Surrogate-model predictions

| compound | theory | remark | result |
|---|---|---|---|
| YNiSb (110) covered by NbRu (101) | surrogate r²SCAN+rVV10 | this method failed a lab check: work of separation | ideal work of separation (W_sep) 3.18 J m-2 |
| CuAu (101)/Sr-ended strontium stannate (010) stack | surrogate r²SCAN+rVV10 | this method failed a lab check: a work of adhesion's change between two substrates | separation work 0.84 J m-2 |
| C2/c Ta6S(001) on Pm-3n Nb3Au(110) | surrogate r²SCAN+rVV10 | - | ideal work of separation (W_sep) 5.68 J m-2 |
| yttrium tetraboride (100) covered by platinum (111) | surrogate r²SCAN+rVV10 | - | ideal work of separation (W_sep) 3.83 J m-2 |
| Pmmn CuTe(001) on P21/c MoO2(100) | surrogate r²SCAN+rVV10 | - | ideal work of separation (W_sep) 0.44 J m-2 |
| magnesium (10-10) covered by NbRu (101) | surrogate r²SCAN+rVV10 | - | ideal work of separation (W_sep) 2.73 J m-2 |
| platinum(II) sulfide (100) covered by PtAl (111) | surrogate r²SCAN+rVV10 | this method failed a lab check: work of separation | ideal work of separation (W_sep) 2.42 J m-2 |
| niobium iron antimonide (110) covered by SrN6 (011) | surrogate r²SCAN+rVV10 | - | ideal work of separation (W_sep) 1.09 J m-2 |
| tetragonal zirconia (001) covered by CaPtO3 (110) | surrogate r²SCAN+rVV10 | - | ideal work of separation (W_sep) 1.91 J m-2 |
| discandium carbide (0001) covered by FeNi3 (111) | surrogate r²SCAN+rVV10 | - | ideal work of separation (W_sep) 3.9 J m-2 |
| Li2PdO2 (001) covered by indium monosulfide (101) | surrogate r²SCAN+rVV10 | - | ideal work of separation (W_sep) 0.54 J m-2 |
| Fm-3m Rh2P(110) on R-3m CaCN2(11-20) | surrogate r²SCAN+rVV10 | this method failed a lab check: work of separation | ideal work of separation (W_sep) 0.86 J m-2 |
| AlGaAs2 (100) [zincblende (110)] covered by zirconium oxysulfide (110) | surrogate r²SCAN+rVV10 | - | ideal work of separation (W_sep) 1.54 J m-2 |
| indium (110) covered by TmAu (111) | surrogate r²SCAN+rVV10 | - | ideal work of separation (W_sep) 2.05 J m-2 |
| Fm-3m Au(111) on I-42m Cu2ZnSiTe4(001) | surrogate r²SCAN+rVV10 | this method failed a lab check: work of separation | ideal work of separation (W_sep) 0.95 J m-2 |
| cubic gallium nitride (100) covered by Nb5B6 (010) | surrogate r²SCAN+rVV10 | this method failed a lab check: work of separation | ideal work of separation (W_sep) 5.44 J m-2 |
| iron diphosphide (010) covered by silica (101) (P41212) | surrogate r²SCAN+rVV10 | - | ideal work of separation (W_sep) 2.04 J m-2 |
| zinc metasilicate (100) covered by SrGeTeO6 (11-20) | surrogate r²SCAN+rVV10 | - | ideal work of separation (W_sep) 1.27 J m-2 |
| Pt2B (10-10) covered by titanium silicon carbide (0001) | surrogate r²SCAN+rVV10 | - | ideal work of separation (W_sep) 5.52 J m-2 |
| Cm AlGa3N4(010) [wurtzite (11-20)] on I41/a SrMoO4(001) | surrogate r²SCAN+rVV10 | - | ideal work of separation (W_sep) 1.54 J m-2 |
| Ce(001) on Mo2N(101) (anti-anatase structure) | surrogate r²SCAN+rVV10 | this method has passed no lab check, and failed one on pairs that react | separation work 3.84 J m-2 |
| Fm-3m Cs2PtCl6(111) on R-3m RbTbSe2(0001) | surrogate r²SCAN+rVV10 | - | ideal work of separation (W_sep) 0.32 J m-2 |
| rubidium hexachloroplatinate (111) covered by ruthenium (0001) | surrogate r²SCAN+rVV10 | this method failed a lab check: work of separation | ideal work of separation (W_sep) 0.87 J m-2 |
| Co2MnSi (110) covered by NbRh3 (111) | surrogate r²SCAN+rVV10 | - | ideal work of separation (W_sep) 4.54 J m-2 |